Learned estimates of DFT results for materials that may not exist:

Within ML-DFT (r2SCAN), cubic TiPdSn (F-43m, #216) is found to have a formation energy from the elements of -0.63 eV atom⁻¹. the cubic ordered Hf₀.₅Ti₀.₅Fe (110) surface (Fm-3m, #225) was studied in an ML model of the study of adsorption in HSE06+D4 (starting from r2SCAN's structures), where its S* adsorption energy ΔE_ads (hybrid DFT, HSE06+D4) equals -3.69 eV.